## Ag2MgSiS4 (Pmn21)
ML-DFT (r2SCAN) results
mean linear thermal expansion at 300 K: 7.6 ppm/K

## (112)-oriented ZnP2 surface (P43212, No. 96)
ML-DFT (r2SCAN) results
surface energy: 0.86 J/m²